# Approximate values from a learned model for materials that may not exist (not calculations)

Calculations on the (100) surface plane of KCaCl₃ in Pnma (from the bulk band edges) with ML-r²SCAN+rVV10 yield a VBM depth below vacuum of 8.1 eV. With ML-r²SCAN+rVV10, we obtain for the (210) surface of MgSe in F-43m (from the bulk band edges) a VBM depth below vacuum of 6.6 eV. With ML-r2SCAN, we obtain for the (012) surface plane of C₆H₄CrErNO₆ in P2₁2₁2₁ (from the bulk band edges) (remark: 4f levels left out) a VBM depth below vacuum of 6.8 eV. With ML-r²SCAN+rVV10, we obtain for the (010) surface plane of K₂PtSe₂ in Immm (from the bulk band edges) a VBM depth below vacuum of 5.0 eV. Calculations on the (011) surface plane of Cs₂BeCrS₄ in Fddd (from the bulk band edges) with ML-HSE06 yield a VBM depth below vacuum of 4.7 eV. Calculations on the (110) surface of Ba3O4I2 in C2/c (from the bulk band edges) with ML-HSE06 yield a VBM depth below vacuum of 5.8 eV. With ML-r2SCAN, we obtain for the (0001) surface of K4Cu6O5 in P-62c (from the bulk band edges) a VBM depth below vacuum of 3.0 eV. Calculations on the (11-20) surface of Sc(OH)3 in P63/m (from the bulk band edges) with ML-r2SCAN yield a VBM depth below vacuum of 6.1 eV. Calculations on the (0001) surface plane of Mg₃SrTa₂O₉ in P3̄m1 (from the bulk band edges) with ML-HSE06 yield a VBM depth below vacuum of 5.5 eV. Calculations on the (100) surface plane of Li₂In₂GeS₆ in Cc (from the bulk band edges) with ML-r2SCAN yield a VBM depth below vacuum of 6.8 eV. With ML-HSE06, we obtain for the (114) surface of ZrF4 in I4/mmm (from the bulk band edges) a VBM depth below vacuum of 12.0 eV. Calculations on the (001) surface of IrAs2 in P21/c (from the bulk band edges) with ML-HSE06 yield a VBM depth below vacuum of 5.4 eV. Calculations on the (100) surface plane of Sc₂Si₂O₇ in P2₁/c (from the bulk band edges) with ML-r2SCAN yield a VBM depth below vacuum of 8.3 eV. With ML-HSE06, we obtain for the (100) surface plane of Na₂S₂O₆·2H₂O in Pnma (from the bulk band edges) a VBM depth below vacuum of 8.1 eV. With ML-HSE06, we obtain for the (110) surface plane of Sr₂La₂MgMnO₈ in P4/mmm (from the bulk band edges) a VBM depth below vacuum of 6.2 eV. With ML-r2SCAN, we obtain for the (001) surface plane of BaCu₂O₂ in I4₁/amd (from the bulk band edges) a VBM depth below vacuum of 3.3 eV. With ML-HSE06, we obtain for the (101̄1) surface plane of SrCo(CO₃)₂ in R3̄ (from the bulk band edges) a VBM depth below vacuum of 6.7 eV. Calculations on the (101) surface plane of ordered Sn₀.₂₅Ge₀.₅Si₀.₂₅ in I4̄2d (from the bulk band edges) with ML-r2SCAN yield a VBM depth below vacuum of 4.4 eV. Calculations on the (001) surface plane of Cs₈Be₃Se₂S₆O₁₂ in C2/c (from the bulk band edges) with ML-r²SCAN+rVV10 yield a VBM depth below vacuum of 3.8 eV. With ML-r2SCAN, we obtain for the (001) surface plane of Ta₂VN₅ in Pnma (from the bulk band edges) a VBM depth below vacuum of 6.2 eV. With ML-r2SCAN, we obtain for the (010) surface plane of MgFe₂O₃ in Cc (from the bulk band edges) a VBM depth below vacuum of 3.7 eV. Calculations on the (001) surface plane of YThO₃I in P4/nmm (from the bulk band edges) with ML-HSE06 yield a VBM depth below vacuum of 7.2 eV. With ML-r2SCAN, we obtain for the (001) surface plane of Ba₂CuSi₂O₇ in P4̄2₁m (from the bulk band edges) a VBM depth below vacuum of 2.5 eV. Calculations on the (010) surface plane of LuMnBO₅ in P2₁/c (from the bulk band edges) with ML-HSE06 yield a VBM depth below vacuum of 8.4 eV.